Q: What does ML-r2SCAN+U give for MnCa₂O₃ [No. 164] (remark: without LO-TO splitting)?
A: The ω_max(Γ) is 511 cm-1.

Task: estimate the ML-r2SCAN+rVV10 result for Rb₆Te₃CS₂ [No. 36].
Answer: formation enthalpy -0.99 eV/atom